Estimates, from a fitted model

# ML-estimated mean atomic volume [Å³/atom]; ML-estimated temperature of fusion [K]; ML-estimated bulk modulus B [GPa]; ML-estimated formation enthalpy [eV/atom]
BaLu<sub>2</sub>ZnO<sub>5</sub>: 13.46 2100 135 -3.24
PdRu: 14.10 1900 239 0.07
NiSe<sub>4</sub>Cl<sub>6</sub>O<sub>6</sub>: 20.4 520 16.2 -0.76
Nd2CBr: 23.1 1700 71 -1.23
SmNb2C: 17.66 2100 133 -0.44
LiTbC<sub>4</sub>O<sub>8</sub>: 11.80 950 54 -1.96
Ni<sub>3</sub>(SiP<sub>2</sub>)<sub>2</sub>: 14.10 1200 140 -0.46
NaIn<sub>3</sub>As<sub>2</sub>Se<sub>2</sub>: 28.5 1100 37.5 -0.58
P4Cu9Cl2O18: 12.05 1300 86 -1.58
Zn<sub>3</sub>S<sub>4</sub>: 19.29 1200 66 -0.79
triclinic MgV<sub>2</sub>CuO<sub>7</sub> (No. 1): 12.52 1400 74 -2.25
Ca3.5Sc0.5Bi3: 31.1 1500 40.6 -0.96
H<sub>2</sub>PbO<sub>2</sub>S<sub>2</sub>Y<sub>2</sub>Cl<sub>2</sub>: 18.62 1000 42.5 -2.01
TaH<sub>11</sub>N<sub>6</sub>O<sub>2</sub>Cl<sub>4</sub>: 11.88 390 13.1 -0.48
rhombohedral La<sub>15</sub>B<sub>8</sub>N<sub>25</sub> (No. 167): 14.50 1900 119 -1.55
Al8Pd4Er (I4/mmm, #139): 16.03 1600 130 -0.74
TmFe4Ca3O12: 10.97 1700 168 -2.46
Cd<sub>4</sub>SnSe<sub>6</sub>: 27.5 1200 34.7 -0.59
triclinic In<sub>4</sub>H<sub>10</sub>I<sub>3</sub>OTi (No. 2): 19.57 450 12.6 -0.30
Ga0.2Re3Ge6.8: 15.49 1600 174 -0.04
EuTi<sub>2</sub>Ga<sub>4</sub>: 18.41 1400 85 -0.55
CeZnIr3: 16.92 1800 193 -0.59
K<sub>3</sub>AlN<sub>2</sub>: 19.30 1000 43.2 -0.50
Ba<sub>12</sub>Li<sub>2</sub>Yb<sub>2</sub>O<sub>3</sub>F<sub>26</sub>: 17.10 1400 60 -3.96